Machine-learning estimates for real and hypothetical materials (not calculations).

ML-r²SCAN+rVV10 run on Sc2H15C15SBrO5 [#7] finished: ΔEf = -0.55 eV atom⁻¹
ML-r²SCAN+U run on FeCo3GeBiPbO9 [Imm2] finished: ΔEf = -1.47 eV atom⁻¹